crystal  symmetry  functional  atomic volume [Å3/atom]
cubic CIr<sub>2</sub>Th<sub>6</sub>  Fm-3m, #225  ML-DFT (r2SCAN)  26.6
monoclinic In<sub>2</sub>NbTe<sub>6</sub>V  C2/m, #12  ML-r²SCAN+rVV10  29.8